Task: estimate the ML-r2SCAN result for C<sub>9</sub>H<sub>7</sub>NO<sub>4</sub>Zn [#15].
Answer: α<sub>V</sub>/3 at 300 K 15.0 ppm/K

Q: What does ML-r²SCAN+rVV10 with HSE06 band edges give for R-3 Ba2BiSbO6(01-12) on P63/mmc CuAlO2(10-10)?
A: The valence-band edge of Ba<sub>2</sub>BiSbO<sub>6</sub> above that of CuAlO<sub>2</sub> is 0.67 eV.

Task: estimate the ML-r²SCAN+rVV10 result for Ta<sub>0.38</sub>Sn<sub>0.33</sub>Al<sub>0.25</sub>Pb<sub>0.04</sub>O<sub>2.025</sub> glass (remark: a learned potential made the glass).
Answer: E-modulus 112 GPa

Q: What does ML-HSE06 + spin-orbit coupling give for In0.375Ga0.625As/In0.0625Al0.25Ga0.6875As on Ge(110) (remark: this method failed a lab check)?
A: The valence-band edge of In<sub>0.375</sub>Ga<sub>0.625</sub>As above that of In<sub>0.0625</sub>Al<sub>0.25</sub>Ga<sub>0.6875</sub>As is 0.30 eV.

Task: estimate the ML-r²SCAN+rVV10 with HSE06 band edges result for Se on Mo's site in WMoSe4 [P-1] (in the growth that favours it most) (remark: further charges may be stable).
Answer: formation energy for E<sub>F</sub> in the middle of the band gap 2.80 eV

Task: estimate the ML-r²SCAN+U result for Y<sub>2</sub>MnAsO<sub>7</sub> [#74] (remark: without LO-TO splitting).
Answer: highest optical phonon frequency at Γ 763 1/cm

Q: What does ML-r2SCAN give for silicon lanthanum strontium yttrium oxynitride glass (La/(Si+La+Sr+Y) = 0.36, Sr/(Si+La+Sr+Y) = 0.12, Y/(Si+La+Sr+Y) = 0.07, N/(N+O) = 0.15) (remark: a learned potential made the glass)?
A: The estimated bandgap energy with band tails included is 3.53 eV.

Q: What does ML-r2SCAN give for ArRb9Ge3Se11 [R3m]?
A: The ΔE<sub>f</sub> is -1.07 eV/atom.

Task: estimate the ML-r²SCAN+rVV10 with HSE06 band edges result for Fm-3m PbS(110) on I-42d CuInS2(110), fit 2.
Answer: valence-band edge of PbS above that of CuInS<sub>2</sub> 0.23 eV

Q: What does ML-r2SCAN give for the (11-20) HfTaCN surface [#160]?
A: The work function is 3.52 eV.

Q: What does ML-r2SCAN give for NaTaGaPtO8 [P21/c]?
A: The shear modulus G is 71 GPa.

Q: What does ML-r2SCAN give for a dilute Ba dopant in face-centered cubic Ag?
A: The impurity solution energy relative to its pure element is 1.05 eV.

Task: estimate the ML-r2SCAN result for ordered Hf<sub>0.5</sub>Zr<sub>1.5</sub>MgAs [#156].
Answer: estimated bandgap energy 0.00 eV

Q: What does ML-HSE06 give for MgF<sub>2</sub> [#64]?
A: The estimated bandgap energy is 9.14 eV.

Q: What does ML-r²SCAN+rVV10 give for LaSrAs<sub>2</sub> [#131]?
A: The ΔE<sub>f</sub> is -1.38 eV/atom.

Q: What does an ML model of a learned potential give for amorphous Al55Si25Y20 oxide?
A: The density (d) is 3.25 g/cm^3.